Machine-learning estimates, not calculations

With estimated HSE06, we obtain for the nearest-neighbour pair of the Mo-on-Hf substitution and interstitial Cr in HfO2 (Pca21) (remark: shallow levels aren't counted) a ε(-5/-6) above the valence band maximum of 5.91 eV.
Calculations on the first-neighbour pair formed by the P_O substitutional defect and Ga on the Al sublattice in theta-Al2O3 (C2/m) with ML-predicted HSE06 (remark: shallow levels aren't counted) yield a location of ε(+1/0) above the valence band edge of 2.39 eV.
Calculations on the nearest-neighbour pair of Li on the Mg sublattice and one P atom in place of a host Mg atom in periclase (MgO) with ML-predicted HSE06 (remark: shallow levels aren't counted) yield a transition level above valence band (0/-2) of 5.66 eV.
With ML-predicted HSE06, we obtain for the In_Si-Mg_Si pair in hafnon (HfSiO4) (remark: shallow levels aren't counted) a thermodynamic charge transition level (+2/+1) from the valence band of 0.21 eV.
With ML-HSE06, we obtain for As on O's site next to In on Zn's site in wurtzite ZnO (remark: shallow levels aren't counted) a E(+1/0) − E_VBM of 0.94 eV.
With estimated HSE06, we obtain for Ni at an interstitial site adjacent to one Mn atom in place of a host Al atom in wurtzite AlN (P63mc) (remark: shallow levels aren't counted) a 0/-1 level relative to the VBM of 3.41 eV.
With surrogate HSE06, we obtain for a complex of indium substituting for carbon and titanium on the carbon site in 4H-SiC (P63mc) (remark: shallow levels aren't counted) an energy of the +3/+2 transition above the valence band top of 0.12 eV.